crystal & space group & functional & Δn (long-wavelength limit) \\
\hline
TiGa$_4$Cu$_2$Cl$_{19}$ & P2$_1$/c, #14 & ML-r2SCAN+U+rVV10 shifted to the HSE06 gap & 0.087 \\
Ba$_4$SnS$_5$ & Cm, #8 & ML-r2SCAN+rVV10 shifted to the HSE06 gap & 0.068 \\
Sr$_4$AlON$_3$ & P4$_2$2$_1$2, #94 & ML-r2SCAN shifted to the HSE06 gap & 0.030 \\
K$_3$ZnH$_5$ & I4/mcm, #140 & ML-r2SCAN shifted to the HSE06 gap & 0.0115 \\
Rb4NpBi3S8 & R-3m & ML-r2SCAN+rVV10 shifted to the HSE06 gap & 0.219 \\
InF$_3$ & Pnma, #62 & ML-r2SCAN shifted to the HSE06 gap & 0.0074 \\
RaSrTi$_3$Po$_4$Se$_4$ & C2/m, #12 & ML-r2SCAN shifted to the HSE06 gap & 0.62 \\
Li2Pb2NpO6 & P-3 & ML-r2SCAN+rVV10 shifted to the HSE06 gap & 0.051 \\
PdHfF$_6$ & P2$_1$/c, #14 & ML-r2SCAN shifted to the HSE06 gap & 0.027 \\
Ba(OH)$_2$ & Pnma, #62 & ML-r2SCAN shifted to the HSE06 gap & 0.0155 \\
Y4PS3Cl3 & P63mc & ML-r2SCAN shifted to the HSE06 gap & 0.079 \\
V$_2$(CO$_4$)(C$_2$O$_7$) & P$\bar{1}$, #2 & ML-r2SCAN+U shifted to the HSE06 gap & 0.224 \\
Li$_5$AuO$_4$ & I$\bar{4}$, #82 & ML-r2SCAN shifted to the HSE06 gap & 0.228 \\
ScSi$_3$O$_{11}$ & C2/c, #15 & ML-r2SCAN+U shifted to the HSE06 gap & 0.071 \\
HfGeF$_6$ & P$\bar{1}$, #2 & ML-r2SCAN+U shifted to the HSE06 gap & 0.033 \\
Li$_2$CaNb$_2$HgF$_{12}$ & P4/mmm, #123 & ML-r2SCAN+U shifted to the HSE06 gap & 0.039 \\
C$_{10}$Na$_{10}$Cl$_2$N$_2$OS & P$\bar{1}$, #2 & ML-r2SCAN+rVV10 shifted to the HSE06 gap & 0.30 \\
C$_7$H$_{14}$BiIO$_2$S$_2$ & P2$_1$, #4 & ML-r2SCAN+rVV10 shifted to the HSE06 gap & 0.070 \\
LiMoF$_6$ & C2/m, #12 & ML-r2SCAN+U shifted to the HSE06 gap & 0.0138 \\
ZrH$_4$V(HAsO$_3$)$_2$ & Cmc2$_1$, #36 & ML-r2SCAN+U+rVV10 shifted to the HSE06 gap & 0.060 \\
SrGd$_3$Mn$_4$H$_{10}$ & Cmcm, #63 & ML-r2SCAN+U shifted to the HSE06 gap & 0.27 \\
Ta$_2$TlVTe$_2$O$_{12}$ & C2, #5 & ML-r2SCAN shifted to the HSE06 gap & 0.080 \\
Pb8Y6OF32 & R-3 & ML-r2SCAN shifted to the HSE06 gap + SOC & 0.0074 \\
K2NiMoCl2F6 & P1 & ML-r2SCAN+U shifted to the HSE06 gap & 0.114 \\